Estimated by a model fitted to DFT

[ML-predicted HSE06] HfO2 (Pca21), Na on Hf's site next to P on O's site: binding energy Eb (> 0 is attractive) for (Na_Hf–P_O)²⁺ formed from Na_Hf³⁻ + P_O⁵⁺ = 4.13 eV